| crystal | space group | system | method | remark | transition level ε(-/0) measured from the VBM [eV] |
|---|---|---|---|---|---|
| Bi2Ge2O7 | Fd-3m | Sc on Bi's site | ML-r2SCAN with HSE06 band edges | further charges may be stable | 3.5 |
| monoclinic AuInSiTe4 | C2 | gold antisite on the tellurium site | ML-r2SCAN+rVV10 with HSE06 band edges | further charges may be stable | 0.6 |